Task: estimate the ML-r2SCAN result for Ag2MnNiS4 [Pna21].
Answer: RI 3.73

Task: estimate the ML-HSE06 result for Sr5Ca4Ni6F30 (strontium calcium nickel fluoride) [P-1].
Answer: RI 1.493

Task: estimate the ML-r2SCAN result for VN3S2Br2 [P-1].
Answer: RI 2.35

Q: What does ML-r2SCAN give for Ba2BiNbO6 (barium bismuth niobium oxide) [C2/m]?
A: The RI is 2.35.

Q: What does ML-r2SCANh, of the electrons alone, at long wavelengths give for ZnSe2O5 (zinc diselenite) [C2/c]?
A: The RI is 1.90.

Task: estimate the ML-r2SCAN result for CaYAlSiO6 [Pc].
Answer: RI 1.92

Task: estimate the ML-HSE06 result for La11SiB3As6O13 [Pnma].
Answer: RI 2.63

Task: estimate the ML-r2SCAN result for La4N2S3 [Pnnm].
Answer: RI 2.51

Task: estimate the ML-r2SCAN and r2SCAN+rVV10 result for ZnSnAsN [Cc].
Answer: RI 3.46

Task: estimate the ML-HSE06, of the electrons alone, at long wavelengths result for Ca2GdGa3HfSn2O14 [C2].
Answer: RI 1.89

Q: What does ML-r2SCAN give for Ag2Ga2OS3 [C2]?
A: The RI is 2.44.

Task: estimate the ML-r2SCAN, of the electrons alone, at long wavelengths result for BaSrNb2O7 (barium strontium niobium oxide) [C2].
Answer: RI 2.04

Task: estimate the ML-r2SCAN result for Li2CdGeS4 [I-42m].
Answer: RI 2.16

Q: What does ML-r2SCAN give for LiLaSbH [P4/nmm]?
A: The RI is 3.72.

Q: What does ML-r2SCAN+U give for SrFe3Co4O12 (strontium iron cobalt oxide) [Im-3]?
A: The RI is 2.96.

Task: estimate the ML-HSE06 result for PdSeS [R3m].
Answer: RI 3.86